Neither calculated nor measured, every value below is a machine-learned model's estimate of what the named method would find. Some random noise has been added.

Evaluating the neutral-pair binding energy (positive when the pair is more stable than its separate neutral parts) for the Al interstitial paired with Si on the Te sublattice at nearest-neighbour distance in ZnTe with ML-HSE06 gives 3.0 eV.
For CdTe with one Na atom in an interstitial position sitting right next to an extra Hf atom between lattice sites (remark: all defects neutral), we find the ML-HSE06 pair binding energy to be 0.5 eV.
This section concerns one Se atom in place of a host S atom directly beside one Li atom adsorbed on the sheet in monolayer MoS2, whose binding energy (neutral pair relative to its separate neutral parts, positive if bound) in ML-HSE06 is 0.4 eV.
According to ML-HSE06, the binding energy for AlN (P63mc) with the As_N substitutional defect sitting right next to Bi at a site normally held by N (remark: all defects neutral) equals 1.4 eV.
Here the defect-pair binding energy (all species neutral, positive for attraction) for P substituting for Se immediately neighbouring Be at a site normally held by W in monolayer WSe2 is given by ML-HSE06 as 1.06 eV.
The ML-HSE06 prediction for the defect-pair binding energy (all species neutral, positive for attraction) of a defect pair in monolayer MoS2 with an added O atom on top of the layer next to Bi occupying one Mo site is 0.80 eV.
